Values estimated by a neural network for possibly hypothetical materials

Y<sub>4</sub>TaTiVPt in No. 225 / ML-DFT-PBEsol / intrinsic resistivity at 300 K: 112 μΩ-cm
CsGaSe<sub>3</sub> in No. 2, Se vacancy (V<sub>Se</sub>), at the allowed chemical potentials that minimize its formation energy / ML-r2SCAN with HSE06 band edges (remark: further charges may be stable) / formation energy ΔE<sub>f</sub> with the Fermi level at the center of the bandgap: 0.60 eV
(10-10) Fr<sub>3</sub>TlI<sub>4</sub> surface in No. 162 / ML-DFT-r2SCAN / E<sub>surf</sub>: 0.10 J/m^2
Si-terminated W<sub>5</sub>Si<sub>3</sub>(110) (W5Si3 type) with a CuPd(110) overlayer / ML-r2SCAN+rVV10 (remark: this method failed a lab check) / work of separation: 3.54 J/m^2
La3Al2Ag3 in C2/m / ML-DFT-r2SCAN / estimated bandgap: 0.00 eV
In0.875Ga0.125As/In0.6875Al0.125Ga0.1875As0.75Sb0.25 on InP(001) / ML-HSE06 with spin–orbit coupling (remark: this method failed a lab check) / valence band discontinuity ΔE<sub>v</sub> (positive if higher in the first layer): -0.22 eV
ordered BaTe<sub>0.5</sub>Se<sub>0.5</sub> in No. 194 / ML-DFT-r2SCAN / formation energy: -2.22 eV/atom
Ca<sub>4</sub>Ru<sub>2</sub>TeO<sub>12</sub> in No. 12 / ML-DFT-HSE06 / estimated bandgap: 1.70 eV
(310) (H<sub>3</sub>O)<sub>2</sub>ZrF<sub>6</sub> surface in No. 15, from the bulk band edges / ML-DFT-HSE06 / ionization potential: 10.78 eV
Fm-3m Ir(110) on a Pm-3m KHgF<sub>3</sub>(100) substrate / ML-r2SCAN+rVV10 with HSE06 band edges (remark: this method failed a lab check) / barrier height Φ<sub>Bn</sub>: 0.42 eV
HfSi on a ZnO(000-1) substrate / ML-r2SCAN with HSE06 band edges (remark: this method failed a lab check) / barrier height Φ<sub>Bn</sub>: 0.12 eV
KTlSeO<sub>4</sub> in No. 63 / ML-r2SCANh / estimated bandgap: 4.69 eV